Machine-learning estimates, not calculations

estimated HSE06 run on monoclinic ZrO2 (space group P21/c), substitutional niobium on the zirconium sublattice beside an indium atom occupying a zirconium site finished: binding energy of the complex formed via In_Zr(0) + Nb_Zr(+1) → In_Zr–Nb_Zr(+1) = 0.13 eV
ML-HSE06 run on α-quartz SiO2 (space group P3221), Se substituting for O next to an extra, interstitial Na atom finished: binding energy in the neutral charge state = 0.51 eV
surrogate HSE06 run on HfZrO4 (space group Pc), K on Zr's site next to interstitial C, an ordered alloy finished: binding energy (positive if they attract) (K_Zr(-3) + C_i(-2) → K_Zr–C_i(-5)) = -0.34 eV
ML-HSE06 run on θ-Al2O3 (space group C2/m), F_O-Cu_i complex finished: binding energy (positive if they attract) (F_O(+1) + Cu_i(-1) → F_O–Cu_i(0)) = 1.86 eV
surrogate HSE06 run on 4H-SiC, complex of an extra, interstitial Cl atom and a F interstitial finished: neutral binding energy = 4.37 eV
estimated HSE06 run on bulk 2H-WSe2, Mo_W-C_i pair finished: binding energy (positive if they attract) (Mo_W(0) + C_i(+2) → Mo_W–C_i(+2)) = 0.06 eV
estimated HSE06 run on wurtzite ZnO (space group P63mc), nearest-neighbour pair of the As_Zn substitutional defect and Sc occupying one Zn site finished: complex binding energy for total charge +4 = -1.34 eV
ML-estimated HSE06 run on germanium, B_Ge-Li_Ge pair finished: binding energy (positive if they attract) (B_Ge(-1) + Li_Ge(-1) → B_Ge–Li_Ge(-2)) = -0.01 eV
estimated HSE06 run on ceria (CeO2), 1NN complex of substitutional Si on the Ce site with the Ti_Ce substitutional defect finished: binding energy (positive if they attract) (Si_Ce(0) + Ti_Ce(0) → Si_Ce–Ti_Ce(0)) = 0.45 eV
surrogate HSE06 run on zinc-blende InP, Be_In-Ga_In complex finished: binding energy (positive if they attract) (between neutral defects) = -0.06 eV
ML-predicted HSE06 run on β-Si3N4, complex of one Al atom in place of a host Si atom and one Na atom in place of a host Si atom at nearest-neighbour separation finished: binding energy of the +1 complex = 0.76 eV
surrogate HSE06 run on crystalline InGaZnO4, with Ga and Zn ordered in rows, complex of substitutional Se on the O sublattice and Sn at a Ga site finished: binding energy of the +2 complex = -0.5 eV